Estimates, from a fitted model

Figure 3. Structure of PrIBr2, whose ML-estimated elastic constant C11 is 40.5 GPa. Figure 3. Structure of Br3HHg, whose ML-estimated elastic constant C11 is 38.8 GPa.